At the ML-r²SCAN level, the (111) SiP₂ surface (Pa-3) shows a WF of 5.1 eV.
According to ML-r²SCAN, a neutral vacant O site (Va_O) in Sn₃TeO₆ (C2/c) (O-rich) has a formation enthalpy of 2.9 eV.
According to ML-r2SCAN+rVV10 with HSE06 band edges, a lutetium monosulfide (100) (Fm-3m) contact on rubidium chloride (100) (Fm-3m) (remark: this method failed a lab check) has a Schottky barrier to the conduction band of 0.3 eV.
According to ML-r²SCAN, the (010) Au₆PO₃Se₂ surface (C2/m) has a surface energy σ of 0.3 J m⁻².
According to ML-r2SCAN+rVV10, PdV2Se6 (C2/m) has an estimated bandgap of 0.0 eV.
At the ML-HSE06 on a learned potential's paths level, Sc vacancy diffusion in ScAlCTe (P4₁) (ion charge: 2, path: the easiest) shows a migration energy barrier of 1.6 eV.
At the ML-HSE06 + SOC level, a zinc telluride/magnesium sulfide heterostructure grown on InP(001) (remark: this method failed a lab check) shows a band offset VBM(ZnTe) − VBM(MgS) of 2.4 eV.
According to ML-r2SCAN+U and HSE06, Mg₂AlCuO₆ (P2₁/c) has a low-frequency dielectric constant of 16.
According to ML-r²SCAN, Bi in dilute solid solution in β-W has a ΔH_sol (elemental solute reference) of 3.9 eV.
At the ML-r2SCAN+rVV10 level, Nb(S₂)(As₂S₆) (Cmce) shows a me* of 1.7 mₑ.
At the ML-r2SCAN+rVV10 level, molybdenum(110) in contact with thorium dioxide (111) (fluorite structure) (remark: this method failed a lab check) shows an ideal work of separation (W_sep) of 1.5 J m⁻².
According to ML-r²SCAN, GaMo₂V₂Se₈ (Imm2) has a hole effective mass mh* of 4 mₑ.